Rough figures, taken from calculations and perturbed at random.

Modelling Sb migration by the interstitial mechanism in ZnO (P63mc, wurtzite, charge +3) (remark: In r2SCAN a form with the displaced host atom further from the guest, or the host further rearranged, lies up to 0.3 eV below the lowest compact form) with approximate r²SCAN, one finds that the migration energy in the (0 0 1) plane is 0.76 eV.
What does approximate HSE give for the energy with respect to the main interfacial site when replacing Si in the silicon interior of selenium substituted for germanium or silicon at the interface of Ge grown on Si(001) (1.69 x 10^14 cm^-2)? about 0.02 eV.
In approximate r2SCAN+rVV10 with HSE06 band edges, the CBO (BaAgSb relative to BiPO₄) associated with hexagonal BaAgSb (10-10) grown on trigonal BiPO₄ (10-10) is -0.43 eV.
[approximate r²SCAN] The ΔE relative to the closest pair (lowest found, q = -1, d = 4.56 Å) for a gallium atom occupying a zirconium lattice site neighboring a germanium atom occupying a zirconium lattice site in monoclinic zirconia (P2₁/c, #14) is about 0.43 eV.
Using approximate HSE, we find that the metastable (0/−) defect level below the bottom of the conduction band for an oxygen interstitial neighboring an oxygen interstitial in monoclinic zirconia (P2₁/c, #14) (remark: O_i–O_i(0) is lower with its parts further apart) is 2.17 eV.
Approximate r²SCAN predicts the bulk-to-interface segregation energy ΔE_seg (AlN bulk reference) for Te replacing N at the interface between AlN and the GaN(0001) substrate (2.85 x 10^14 cm^-2) to be about -1.33 eV.
The energy of the highest-lying transition state in which the impurity atom moves for V_Ge-mediated P_Ge diffusion in diamond-cubic germanium (Fd-3m, #227, singly negative) (remark: At the lowest form or the saddle a carrier is only weakly bound, and spreads over much of the supercell), according to approximate r²SCAN, is 0.78 eV.
The approximate HSE06 with spin–orbit coupling prediction for the VBO (In₀.₈₁₂₅Al₀.₁₈₇₅As₀.₁₈₇₅Sb₀.₈₁₂₅ relative to In₀.₅₆₂₅Al₀.₄₃₇₅Sb) of In0.8125Al0.1875As0.1875Sb0.8125/In0.5625Al0.4375Sb on InSb(001) is -0.1 eV.
If approximate r2SCAN+rVV10 with HSE06 band edges is used for the Mo (110)/Ta₃N₅ (110) interface, the resulting Ec − EF at the interface is about 0.27 eV.
Q: What is the approximate r2SCAN (VASP, on a learned potential's structure, coarse mesh, grain ang: 14, relaxed ang: 9) energy of segregation per defect for a (11-24) grain boundary in Ru with S in hole 2? A: about -2.0 eV.
